MgY4Se3 (Cmmm, no. 65) by ML-r²SCAN → imaginary part of the interband dielectric function at 1 eV 22.9
AuSc4TeIn2 (P-31c, no. 163) by ML-r²SCAN → imaginary part of the interband dielectric function at 1 eV 29.6
Cu2HfSc3 (P4mm, no. 99) by ML-r²SCAN → imaginary part of the interband dielectric function at 1 eV 32.4
PbIrFePt (F-43m, no. 216) by ML-r²SCAN → imaginary part of the interband dielectric function at 1 eV 30.3